Estimates, from a fitted model

For each compound: ML-estimated bandgap [eV]; ML-estimated room-temperature thermal conductivity [W/(m K)]; ML-estimated Debye temperature [K]; ML-estimated atomic volume Ω [Å³]; ML-estimated melting point T_m [K]
BaSe0.19O0.81 | 3.34 1.78 230 25 1947
Bi2HgTe4 [I-4] | 0.26 0.69 140 33 812
Ta3RbSe2O12 | 3.93 2.03 310 15.2 1368
Mn2KSbS6 | 1.59 1.35 230 24 987
SbK0.7Se0.3 [C2/m] | 1.03 0.90 160 37 865
HgBiBrO2 | 2.61 0.81 160 19.9 940
Al2SrGe2H4S10 | 3.29 1.20 290 20 866
Al2(CN2)3 [R-3c] | 4.72 8.5 610 11.4 1028